Surrogate-model predictions

Within ML-r2SCAN+rVV10, R-3m GaGeTe(0001) on P-3m1 AgScSe2(0001) is found to have an ideal work of separation of 0.63 J m⁻².
Within ML-r2SCAN+rVV10, Pm-3m TbMg(111) on Fd-3m YRh2(111) is found to have an ideal work of separation of 3.53 J m⁻².
Within ML-r2SCAN+rVV10, CoB(210)/ErMg(110) is found to have an ideal work of separation of 3.55 J m⁻².
Ta₂Te₃(201̄)/ThNi₂(0001) was studied in ML-r2SCAN+rVV10, where its ideal work of separation equals 1.46 J m⁻².
HfH₂(101)/ScAlN₂(100) [wurtzite (11-20)] was studied in ML-r2SCAN+rVV10 (remark: this method failed a lab check: work of separation), where its ideal work of separation equals 2 J m⁻².
CuPd(110) on SiO2(001) (α-cristobalite structure) was studied in ML-r2SCAN+rVV10 (remark: this method failed a lab check: a work of adhesion's change between two substrates), where its ideal work of separation equals 1.58 J m⁻².
Pd₃B(001)/ThTe(110) was studied in ML-r2SCAN+rVV10, where its ideal work of separation equals 2.79 J m⁻².
Within ML-r2SCAN+rVV10, Al(100)/Gd₂BiO₂(101) is found to have an ideal work of separation of 1.02 J m⁻².
Within ML-r2SCAN+rVV10, AlTi₄N₃(0001)/Rb₂PtCl₆(100) (remark: this method failed a lab check: work of separation) is found to have an ideal work of separation of 0.9 J m⁻².
an AgMg(110)/ZnTiO₃(101̄4) (ilmenite structure) stack was studied in ML-r2SCAN+rVV10 (remark: this method failed a lab check: a work of adhesion's change between two substrates), where its ideal work of separation equals 1.11 J m⁻².
Rh(110)/BaSrTi₂O₆(100) [perovskite (110)] was studied in ML-r2SCAN+rVV10 (remark: this method failed a lab check: work of separation), where its ideal work of separation equals 1.71 J m⁻².
Within ML-r2SCAN+rVV10, F-43m NiMnSb(111) on P-6m2 InSe(0001) (remark: this method failed a lab check: work of separation) is found to have an ideal work of separation of 1.41 J m⁻².
cubic CuI(110)/BaZnOS(010) was studied in ML-r2SCAN+rVV10, where its ideal work of separation equals 0.25 J m⁻².
Within ML-r2SCAN+rVV10, RhTe(101̄0)/PdTe₂(0001) is found to have an ideal work of separation of 0.48 J m⁻².
Within ML-r2SCAN+rVV10, Sr(111) on HfGeO4(001) (scheelite structure) (remark: this method failed a lab check: a work of adhesion's change between two substrates) is found to have an ideal work of separation of 2.33 J m⁻².
Pd₄Se(100)/Ti(0001) was studied in ML-r2SCAN+rVV10, where its ideal work of separation equals 5.37 J m⁻².